Machine-learning estimates, not calculations

- 3C-SiC, first-neighbour pair formed by the B_C substitutional defect and one Pt atom in place of a host Si atom: ML-predicted HSE06 (remark: shallow levels aren't counted) ε(0/-1) above the valence band maximum 1.23 eV
- HfZrO4 (Pc), F occupying one O site next to the Zn_Zr substitutional defect, an ordered alloy: ML-estimated HSE06 binding energy (positive if they attract) (F_O(+1) + Zn_Zr(-2) → F_O–Zn_Zr(-1)) 0.84 eV
- monoclinic HfO2 (P21/c), single Mg atom replacing Hf directly beside an extra O atom between lattice sites: surrogate HSE06 binding energy (positive if they attract) (Fermi level at the host's own trapped hole's level) -0.01 eV
- bixbyite In2O3 (Ia-3), nearest-neighbour configuration of the Sc-on-In substitution and Y on the In sublattice: surrogate HSE06 binding energy associated with Sc_In(+1) + Y_In(0) → Sc_In–Y_In(+1) 0.11 eV
- monoclinic Ga2O3, single Sc atom replacing Ga and Sn substituting for Ga on neighbouring sites: surrogate HSE06 pair binding energy for a Fermi level at the host's own trapped hole's level 0 eV
- α-quartz SiO2, nearest-neighbor pair of Sc on the Si site and a Br atom occupying an O site: ML-predicted HSE06 binding energy (positive if they attract) (Br_O(-1) + Sc_Si(-1) → Br_O–Sc_Si(-2)) -0.14 eV
- wurtzite AlN (P63mc), first-neighbour pair formed by Mg substituting for Al and Cd substituting for Al: estimated HSE06 binding energy when E_F lies at mid-gap -0.6 eV
- Al2O3, Pt_i carrying total charge +1, corundum: ML-estimated HSE06 activation energy for migration 1.86 eV
- monoclinic ZrO2, Cu at an interstitial site in the first coordination shell of the W_Zr substitutional defect: surrogate HSE06 binding energy at E_F = the host's own trapped hole's level -0.85 eV
- InGaZnO4 (P2/m), substitutional Sr on the Ga site directly beside a single O interstitial, an ordered alloy: estimated HSE06 (remark: shallow levels aren't counted) ε(-1/-3) − E_V 2.95 eV
- tetragonal GeO2, 1NN complex of the Mg-on-Ge substitution with Al at a site normally held by Ge: estimated HSE06 pair binding energy (Al_Ge(-1) + Mg_Ge(-1) → Al_Ge–Mg_Ge(-2)) -0.13 eV
- β-Si3N4, Sr_Si-C_i complex: surrogate HSE06 (remark: shallow levels aren't counted) ε(-2/-4) referenced to the valence band edge 4.9 eV
- zinc-blende InP, Ru_i in the +1 charge state: ML-r2SCAN kinetic barrier to long-range diffusion 0.84 eV
- B1 MgO, nearest-neighbour configuration of a single Sn atom replacing Mg and one N atom in place of a host O atom: ML-HSE06 (remark: shallow levels aren't counted) transition level above valence band (+1/-1) 5.32 eV
- wurtzite ZnO (P63mc), complex of C at an O site and Zr in place of one Zn atom: ML-estimated HSE06 fixed-charge binding energy for C_O(+2) + Zr_Zn(+2) → C_O–Zr_Zn(+4) -1.28 eV
- c-Si, Au substituting for Si paired with a Cl interstitial: surrogate HSE06 (remark: shallow levels aren't counted) transition level above valence band (0/-1) 0.88 eV
- zinc-blende GaAs (F-43m), Te on As's site next to interstitial O: ML-HSE06 binding energy for E_F pinned at the valence band's top 0.05 eV
- hexagonal GaN, Be_i interstitial beside Hf at a Ga site: ML-HSE06 (remark: shallow levels aren't counted) transition level below conduction band (+3/+1) 0.36 eV
- diamond, W interstitial [+1]: estimated r2SCAN rate-limiting migration barrier 2.83 eV
- orthorhombic Si2N2O, W on Si's site next to a vacancy of N: ML-HSE06 pair binding energy (W_Si(0) + v_N(+1) → W_Si–v_N(+1)) 2.7 eV
- zinc-blende ZnTe, interstitial Fe atom in the +2 charge state: estimated r2SCAN migration barrier 0.59 eV
- 2H-WSe2 (P63/mmc), nearest-neighbor pair of an extra, interstitial iron atom and fluorine at a selenium site: surrogate HSE06 reaction energy gain for F_Se(-1) + Fe_i(0) → F_Se–Fe_i(-1) 0.88 eV